# Learned estimates of DFT results for known or invented materials (not simulated directly)

Q: What does ML-r2SCAN on a learned potential's paths give for migration of the vanadium vacancy in cubic V (vanadium) (No. 223) (path: the easiest)?
A: The migration barrier is 0.4 eV.

Q: What does ML-r2SCAN on a learned potential's paths give for migration of the Ge interstitial in orthorhombic BeGe₂ (No. 70) (path: the easiest)?
A: The migration barrier is 0.1 eV.

Q: What does ML-HSE06 on a learned potential's paths give for migration of the Bi vacancy in tetragonal BiNbO₄ (bismuth niobate) (No. 141) (ion charge: 3, path: the easiest)?
A: The migration barrier is 2.3 eV.

Q: What does ML-r2SCAN on a learned potential's paths give for migration of the Sn vacancy in orthorhombic Ca₃Sn₅ (No. 63) (path: the easiest)?
A: The migration barrier is 0.6 eV.

Q: What does ML-r2SCAN+rVV10 on a learned potential's paths give for migration of the S vacancy in rhombohedral KBiP₂S₆ (No. 146) (ion charge: -2, path: the easiest)?
A: The migration barrier is 0.7 eV.

Task: estimate the ML-HSE06 on a learned potential's paths result for migration of the Mg vacancy in orthorhombic MgZnTe₂ (No. 26) (ion charge: 2, path: the easiest).
Answer: migration barrier 0.8 eV

Task: estimate the ML-r2SCAN on a learned potential's paths result for migration of the Pd interstitial in orthorhombic TbPd₂Si (No. 62) (path: the easiest).
Answer: migration barrier 0.3 eV

Q: What does ML-HSE06 on a learned potential's paths give for migration of the Cu vacancy in tetragonal CuMg₂AlS₄ (No. 121) (ion charge: 1, path: the easiest)?
A: The migration barrier is 1.2 eV.

Task: estimate the ML-r2SCAN on a learned potential's paths result for migration of the Fe vacancy in cubic Fe₁₃Ga₃ (No. 221) (path: the easiest).
Answer: migration barrier 0.6 eV

Task: estimate the ML-HSE06 on a learned potential's paths result for Mg migration by the vacancy mechanism in MgS (F-43m) (charge: 2, path: the easiest).
Answer: migration barrier 0.8 eV

Q: What does ML-HSE06 on a learned potential's paths give for migration of the Mg vacancy in tetragonal Mg₄CdZnSn₂S₈ (No. 111) (ion charge: 1, path: the easiest)?
A: The migration barrier is 1.0 eV.

Q: What does ML-r2SCAN on a learned potential's paths give for migration of the Rh vacancy in triclinic YRh₅ (No. 2) (path: the easiest)?
A: The migration barrier is 1.5 eV.

Task: estimate the ML-r2SCAN on a learned potential's paths result for migration of the O vacancy in monoclinic Ca₅SrO₆ (No. 12) (ion charge: -2, path: the easiest).
Answer: migration barrier 1.6 eV

Task: estimate the ML-r2SCAN on a learned potential's paths result for migration of the Rh vacancy in orthorhombic ScRhGa₂ (No. 63) (path: the easiest).
Answer: migration barrier 1.6 eV

Q: What does ML-r2SCAN on a learned potential's paths give for migration of the Si interstitial in cubic CoSi₂ (cobalt disilicide) (No. 225) (path: the easiest)?
A: The migration barrier is 1.9 eV.

Task: estimate the ML-r2SCAN on a learned potential's paths result for Ag migration by the vacancy mechanism in Ag3VO4 (P-43n) (charge: 1, path: the easiest).
Answer: migration barrier 0.1 eV

Q: What does ML-HSE06 on a learned potential's paths give for migration of the Na vacancy in monoclinic Na₂LiPaS₄ (No. 10) (ion charge: 2, path: the easiest)?
A: The migration barrier is 0.6 eV.

Task: estimate the ML-HSE06 on a learned potential's paths result for Li migration by the interstitial mechanism in LiCrGe2O6 (C2/c) (charge: 1, path: the easiest).
Answer: migration barrier 0.6 eV

Q: What does ML-HSE06 on a learned potential's paths give for migration of the Dy vacancy in orthorhombic Dy₂S₃ (dysprosium(III) sulfide) (No. 60) (ion charge: 3, path: the easiest)?
A: The migration barrier is 1.4 eV.

Q: What does ML-r2SCAN on a learned potential's paths give for migration of the Nd vacancy in neodymium dititanate pyrochlore (ion charge: 3, path: the easiest)?
A: The migration barrier is 2.4 eV.

Q: What does ML-r2SCAN on a learned potential's paths give for migration of the O vacancy in triclinic C₆H₁₁ClNO₂Rh (No. 2) (ion charge: -2, path: the easiest)?
A: The migration barrier is 1.3 eV.

Task: estimate the ML-r2SCAN on a learned potential's paths result for migration of the Ag vacancy in rhombohedral AgInS₂ (silver indium sulfide) (No. 166) (ion charge: 1, path: the easiest).
Answer: migration barrier 0.3 eV

Task: estimate the ML-HSE06 on a learned potential's paths result for migration of the Zn interstitial in rhombohedral ZnIn₂HfO₆ (No. 146) (ion charge: 2, path: the easiest).
Answer: migration barrier 1.4 eV

Q: What does ML-r2SCAN+rVV10 on a learned potential's paths give for migration of the Bi vacancy in orthorhombic Ba₃BiP (No. 62) (ion charge: 3, path: the easiest)?
A: The migration barrier is 1.6 eV.

Q: What does ML-r2SCAN on a learned potential's paths give for migration of the Na vacancy in κ-sodium disilicate (ion charge: 2, path: the easiest)?
A: The migration barrier is 0.7 eV.

Task: estimate the ML-r2SCAN on a learned potential's paths result for migration of the Li vacancy in tetragonal LiAlC (No. 129) (ion charge: 2, path: the easiest).
Answer: migration barrier 0.6 eV

Task: estimate the ML-HSE06 on a learned potential's paths result for migration of the Sb interstitial in tetragonal Ga₂AlSb₃ (No. 119) (path: the easiest).
Answer: migration barrier 0.5 eV

Task: estimate the ML-r2SCAN on a learned potential's paths result for migration of the La vacancy in tetragonal LaRhW₂ (No. 76) (path: the easiest).
Answer: migration barrier 1.0 eV

Q: What does ML-HSE06 on a learned potential's paths give for migration of the O vacancy in orthorhombic AlWO₄ (No. 31) (ion charge: -2, path: the easiest)?
A: The migration barrier is 1.2 eV.

Task: estimate the ML-HSE06 on a learned potential's paths result for Eu migration by the vacancy mechanism in EuHf(PO4)2 (C2/m) (charge: 2, path: the easiest).
Answer: migration barrier 2.1 eV

Q: What does ML-r2SCAN on a learned potential's paths give for migration of the Si interstitial in hexagonal Ba₃Al₂Si₃ (No. 189) (path: the easiest)?
A: The migration barrier is 0.8 eV.

Task: estimate the ML-r2SCAN on a learned potential's paths result for migration of the Ag vacancy in cubic Ag₃TaS₄ (No. 218) (ion charge: 1, path: the easiest).
Answer: migration barrier 0.5 eV